Learned estimates of DFT results for known or invented materials (not first-principles results):

- TiBa4N4 (100) in P21/m, No. 11, from the bulk band edges: ML-r²SCAN E_vac − E_VBM 1.72 eV
- TiV2S6 in C2/m: ML-r2SCAN+rVV10 E_f -1.16 eV/atom
- Zr2KNa3O6 in P21, No. 4: ML-r²SCAN E_f -2.75 eV/atom
- Bi in C2/m, dilute Ga solute: ML-r2SCAN+rVV10 enthalpy of solution from the pure element 0.42 eV
- amorphous In0.81Ta0.19Ox: ML-r²SCAN (remark: a learned potential made the glass) static k value 17.9
- monolayer HfSe2 on Al(111): ML-r2SCAN+rVV10 with HSE06 band edges (remark: this method failed a lab check) n-type Schottky barrier 0.21 eV
- crystalline Ru3Ti in contact with a-Al2O3: ML-r²SCAN (remark: a learned potential made the glass; this method failed a lab check) effective work function of the metal on the dielectric 4.49 eV
- Cu2CaTe3 in Pmmn, No. 59, paired Ca-on-Cu and Cu-on-Ca antisites, charge: 0: ML-r²SCAN antisite pair formation energy (nearby sites) 1.29 eV
- ZnNa6Cl8 in Fm-3m, No. 225: ML-r²SCAN high-frequency dielectric constant ε∞ (r2SCAN) 2.46
- LaNb3O9 in C2/m, (100) surface, from the bulk band edges: ML-r²SCAN E_vac − E_VBM 6.74 eV
- R-3m CsICl2(01-12) on P-3m1 CaMg2Bi2(0001): ML-r2SCAN+rVV10 with HSE06 band edges valence-band edge of CsICl2 above that of CaMg2Bi2 -2.64 eV
- interface of In0.5Al0.1875Ga0.3125As with Al0.625Ga0.375P0.5Sb0.5, coherently strained to (001)-oriented GaAs: ML-HSE06 + SOC (remark: this method failed a lab check) conduction-band edge of Al0.625Ga0.375P0.5Sb0.5 above that of In0.5Al0.1875Ga0.3125As 0.34 eV
- Zn (0001)/1L WSSe (Se side down) junction: ML-r2SCAN+rVV10 with HSE06 band edges (remark: this method failed a lab check) n-type Schottky barrier 0.84 eV
- CoTcF6 in R-3: ML-HSE06 high-frequency dielectric constant 2.58
- Al2Ag2Te3S in C2, No. 5: ML-HSE06 high-frequency dielectric constant 6.74
- Cu (110)/1L MoSi2N4 junction: ML-r2SCAN+rVV10 with HSE06 band edges (remark: this method failed a lab check) n-type Schottky barrier 0.00 eV